Within ML-r2SCAN, amorphous Ta61Si15Al16Mo8 (remark: a learned potential made the glass) is found to have a formation energy per atom of -0.14 eV atom⁻¹.